Estimates from a network trained on simulations (not calculations):

With ML-r2SCAN, we obtain for Sm12InGa2BiAs2 (P-1) a reflectivity (650 nm) of 51 %.

With ML-r2SCAN, we obtain for ZrFe4Co2Ge (Fm-3m) a reflectivity (650 nm) of 58 %.

With ML-r2SCAN, we obtain for Hf<sub>4</sub>Sc<sub>3</sub>V<sub>3</sub>GaSi (P4/mmm) a reflectivity (650 nm) of 53 %.

With ML-r2SCAN, we obtain for PdPtAgB (R3m) a reflectivity (650 nm) of 57 %.

Calculations on Ba8InSn2 (Immm) with ML-r2SCAN yield a reflectivity (650 nm) of 47 %.

Calculations on La<sub>2</sub>Ir<sub>3</sub>HgSi<sub>4</sub> (P-4m2) with ML-r2SCAN yield a reflectivity (650 nm) of 52 %.

With ML-r2SCAN, we obtain for BaSr6Cu2Pd4Pt (P-3m1) a reflectivity (650 nm) of 50 %.

Calculations on Ca<sub>2</sub>Ru<sub>3</sub>Zn (R-3m) with ML-r2SCAN yield a reflectivity (650 nm) of 65 %.

With ML-r2SCAN, we obtain for Ba<sub>3</sub>AuSn<sub>4</sub> (Pmmn) a reflectivity (650 nm) of 44 %.

Calculations on Ca2Pt3AgAl4 (P-4m2) with ML-r2SCAN yield a reflectivity (650 nm) of 73 %.

Calculations on Sc<sub>4</sub>TiNb<sub>3</sub>Co<sub>4</sub>Ni<sub>4</sub> (F-43m) with ML-r2SCAN yield a reflectivity (650 nm) of 52 %.

Calculations on TiAg<sub>4</sub>Zn<sub>2</sub>Sn (P4/mmm) with ML-r2SCAN yield a reflectivity (650 nm) of 59 %.

Calculations on PdAg<sub>4</sub>Bi<sub>5</sub> (P4/mmm) with ML-r2SCAN yield a reflectivity (650 nm) of 67 %.

With ML-r2SCAN, we obtain for La4Ni2In5 (P2/m) a reflectivity (650 nm) of 58 %.

With ML-r2SCAN, we obtain for MgMn<sub>2</sub>Au<sub>9</sub> (P4/mmm) a reflectivity (650 nm) of 72 %.

Calculations on Zr<sub>2</sub>RhAl<sub>3</sub> (R-3m) with ML-r2SCAN yield a reflectivity (650 nm) of 59 %.

With ML-r2SCAN, we obtain for Ti4PdMnN2 (P-6m2) a reflectivity (650 nm) of 55 %.

Calculations on Hf<sub>2</sub>Zr<sub>14</sub>Co<sub>3</sub>Rh<sub>9</sub> (Amm2) with ML-r2SCAN yield a reflectivity (650 nm) of 57 %.

Calculations on Sr<sub>3</sub>Ce<sub>2</sub>Zn<sub>3</sub>Ga<sub>3</sub>Pt<sub>16</sub> (P3m1) with ML-r2SCAN yield a reflectivity (650 nm) of 56 %.

Calculations on Ba<sub>4</sub>PdMn (P2/m) with ML-r2SCAN+rVV10 yield a reflectivity (650 nm) of 49 %.

Calculations on CeScTe2 (R3m) with ML-r2SCAN yield a reflectivity (650 nm) of 29 %.

Calculations on Ta4As3 (C2/m) with ML-r2SCAN yield a reflectivity (650 nm) of 51 %.

Calculations on YHg (Cmcm) with ML-r2SCAN yield a reflectivity (650 nm) of 57 %.

Calculations on Pt<sub>6</sub>B<sub>2</sub>As (P-62m) with ML-r2SCAN yield a reflectivity (650 nm) of 54 %.